{"formula": "Fm-3m Pt(100) on P3221 SiO2(10-11), fit 2", "xc": "ML-r2SCAN+rVV10", "remark": "this method failed a lab check", "interfacial work of separation [J/m2]": 2.04}
{"formula": "cubic Ba₃SnO(110) deposited on cubic Co₂MnSi(110)", "xc": "ML-r2SCAN+rVV10", "remark": "this method failed a lab check", "interfacial work of separation [J/m2]": 1.22}
{"formula": "cubic KMgF₃(100) deposited on tetragonal SnO₂(100)", "xc": "ML-r2SCAN+rVV10", "remark": "this method failed a lab check", "interfacial work of separation [J/m2]": 0.81}
{"formula": "cubic PrH₂(111) deposited on tetragonal FeGa₃(001), fit 3", "xc": "ML-r2SCAN+rVV10", "remark": "this method failed a lab check", "interfacial work of separation [J/m2]": 1.89}
{"formula": "Cmce LaOS(201) on R3c ZnSnO3(11-20)", "xc": "ML-r2SCAN+rVV10", "remark": "this method failed a lab check", "interfacial work of separation [J/m2]": 1.64}
{"formula": "Pnma Pt2Ge3(100) on Fm-3m NaBr(100)", "xc": "ML-r2SCAN+rVV10", "remark": "this method failed a lab check", "interfacial work of separation [J/m2]": 0.45}
{"formula": "I-42d CuInTe2(110) on Fm-3m PbSe(100)", "xc": "ML-r2SCAN+rVV10", "remark": "this method failed a lab check", "interfacial work of separation [J/m2]": 0.44}
{"formula": "Im-3m Li(110) on Pnma SnS(100)", "xc": "ML-r2SCAN+rVV10", "remark": "this method failed a lab check", "interfacial work of separation [J/m2]": 1.23}
{"formula": "Fm-3m Ag(110) on Fm-3m RbH(100)", "xc": "ML-r2SCAN+rVV10", "remark": "this method failed a lab check", "interfacial work of separation [J/m2]": 0.71}
{"formula": "fcc Cu(100) deposited on rhombohedral RbNdO₂(10-14)", "xc": "ML-r2SCAN+rVV10", "remark": "this method failed a lab check", "interfacial work of separation [J/m2]": 0.89}
{"formula": "cubic SrTiO₃(100) deposited on 4H SiC(10-10)", "xc": "ML-r2SCAN+rVV10", "remark": "this method failed a lab check", "interfacial work of separation [J/m2]": 2.12}
{"formula": "2H delafossite AgAlO₂(10-10) deposited on cubic BN(100)", "xc": "ML-r2SCAN+rVV10", "remark": "this method failed a lab check", "interfacial work of separation [J/m2]": 1.63}
{"formula": "TiSi₂(010) [Cmcm] deposited on orthorhombic Si₂N₂O(010)", "xc": "ML-r2SCAN+rVV10", "remark": "this method failed a lab check", "interfacial work of separation [J/m2]": 2.65}
{"formula": "hexagonal Hf₃Al₃C₅(0001) deposited on orthorhombic GdScO₃(100)", "xc": "ML-r2SCAN+rVV10", "remark": "this method failed a lab check", "interfacial work of separation [J/m2]": 2.08}
{"formula": "Pm-3m NiAl(110) on C2/m Ni3Sn4(001)", "xc": "ML-r2SCAN+rVV10", "remark": "this method failed a lab check", "interfacial work of separation [J/m2]": 2.33}
{"formula": "tetragonal CuAu(110) deposited on hexagonal MoSe₂(0001), fit 2", "xc": "ML-r2SCAN+rVV10", "remark": "this method failed a lab check", "interfacial work of separation [J/m2]": 0.82}
{"formula": "hexagonal Ba₄Ta₂O₉(10-10) deposited on rhombohedral MgPdF₆(01-12)", "xc": "ML-r2SCAN+rVV10", "remark": "this method failed a lab check", "interfacial work of separation [J/m2]": 0.75}
{"formula": "hexagonal Mg(0001) deposited on B2 SmRh(110)", "xc": "ML-r2SCAN+rVV10", "remark": "this method failed a lab check", "interfacial work of separation [J/m2]": 1.89}
{"formula": "trigonal Ti₆O(0001) deposited on monoclinic La₂SiO₅(10-1)", "xc": "ML-r2SCAN+rVV10", "remark": "this method failed a lab check", "interfacial work of separation [J/m2]": 1.79}
{"formula": "hexagonal MnTe(0001) deposited on cubic Ba₂MgWO₆(111)", "xc": "ML-r2SCAN+rVV10", "remark": "this method failed a lab check", "interfacial work of separation [J/m2]": 0.32}
{"formula": "P63/mmc Ho(10-11) on C2/c BiO2(100)", "xc": "ML-r2SCAN+rVV10", "remark": "this method failed a lab check", "interfacial work of separation [J/m2]": 6.25}
{"formula": "trigonal CaMg₂N₂(0001) deposited on hexagonal Co(0001)", "xc": "ML-r2SCAN+rVV10", "remark": "this method failed a lab check", "interfacial work of separation [J/m2]": 1.73}
{"formula": "hexagonal Pt₂B(0001) deposited on cubic HfRu(110)", "xc": "ML-r2SCAN+rVV10", "remark": "this method failed a lab check", "interfacial work of separation [J/m2]": 4.58}
{"formula": "cubic KBr(100) deposited on orthorhombic Bi₂S₃(100)", "xc": "ML-r2SCAN+rVV10", "remark": "this method failed a lab check", "interfacial work of separation [J/m2]": 0.21}